Surrogate-model predictions

PtSi(101) (Pnma) with a Ni3Sn4(20-1) (C2/m) overlayer by estimated r2SCAN+rVV10 => separation work 2.47 J m-2
YPt3(100) (Pm-3m) with a LaS(100) (Fm-3m) overlayer by estimated r2SCAN+rVV10 => separation work 3.28 J m-2
P63/mmc Mo2GaC(0001) on P6/mmm TaB2(0001) by estimated r2SCAN+rVV10 => separation work 6.53 J m-2
Pm-3m NdB6(111) on Fd-3m YNi2(111) by estimated r2SCAN+rVV10 => separation work 2.73 J m-2